# Surrogate-model predictions for possibly hypothetical materials (not calculations)

When ScNb2Si2Sn2 in P-3m1 is calculated with ML-r2SCAN, the reflectance (650 nm) is 51.3 %.
When Pd8Au2As in P4/mmm is calculated with ML-r2SCAN, the highest plasma frequency is 4.58 eV.